Read every value below as a machine-learned estimate of what the stated method would give, not as a calculation or measurement. Some random noise has been added.

Method: surrogate HSE06; property: complex binding energy (sum of the two neutral formation energies minus that of the neutral pair); structure: an extra H atom between lattice sites paired with a single Fe atom replacing Ge at nearest-neighbour distance in germanium; value: about 2.1 eV.
Result for a pair of adjacent defects in zinc-blende BAs comprising Co at a site normally held by B and the W_i defect, surrogate HSE06 level, pairing energy (isolated neutral defects minus neutral pair, positive if bound): 1.75 eV.
Note that the surrogate HSE06 pairwise binding energy for a pair of adjacent defects in SiGe (F-43m) comprising Cr occupying one Si site and one Pt atom in place of a host Si atom (remark: all defects neutral) is 0.63 eV.
At the surrogate r2SCAN level, the impurity-modified work of separation for an overlayer of Ru(0001) on β-silicon nitride-type Si3N4(10-10) with 1/4 ML of O at the buried interface (remark: not checked against measurements) is 0.9 J/m2.
[surrogate r2SCAN] The work of separation after relaxation for the Pt(111)/rhombohedral trifluoride-type AlF3(01-12) stack with 12.5 atoms/nm² of Ti between the layers (remark: not checked against measurements) is 0.6 J/m2.
Property: binding energy (energy released when two neutral defects form a neutral pair); system: the nearest-neighbour pair of the Sn-on-Zr substitution and one N atom in an interstitial position in monoclinic ZrO2; surrogate HSE06 value: 0.43 eV.
Our surrogate HSE06 estimate of the binding energy (neutral pair relative to its separate neutral parts, positive if bound) for α-quartz SiO2 containing Ge substituting for Si and Bi at a site normally held by O as nearest neighbours is about 0.1 eV.
If surrogate r2SCAN is used for one As atom in place of a host Si atom where amorphous Y0.8Sr0.2O1.4 meets Si(001) (remark: an idealized interface; a learned potential made the glass), the resulting segregation energy (minimum dopant energy over interface sites minus its energy within the semiconductor) is about -0.41 eV.
For one H atom in an interstitial position at the interface that Ge(111) forms with Rh2Ge (remark: an idealized interface), the segregation energy per dopant atom at the surrogate r2SCAN level of theory is -1.4 eV.
The surrogate HSE06 functional places the total binding energy (fully separated minus clustered, neutral charge states throughout) for the AlB3V cluster in germanium at 0.2 eV.
Method: surrogate r2SCAN; property: segregation energy (energy change on moving the dopant from inside the semiconductor to its most stable interface site); structure: the Zr_i defect at the boundary between Si(110) and a film of Nb (bcc) (remark: an idealized interface); value: -2.5 eV.
Method: surrogate r2SCAN; property: segregation energy; structure: a substitutional Te atom at the interface of Ge(001) with an overlayer of amorphous Lu2O3 (remark: an idealized interface; a learned potential made the glass); value: about -0.5 eV.
Turning to the nearest-neighbour configuration of vanadium substituting for Zr and Ti substituting for Zr in ZrO2 (P21/c), the surrogate HSE06 pair binding energy (energy of the isolated neutral defects minus that of the neutral pair) amounts to about 0.5 eV.
With the surrogate HSE06 functional, the pair stabilization energy (energy saved by combining two neutral defects into a neutral complex) for the Ni_Si substitutional defect and the Pt-on-Si substitution on neighbouring sites in SiGe, ordered as zinc blende (the real alloy is random) works out to 0.0 eV.
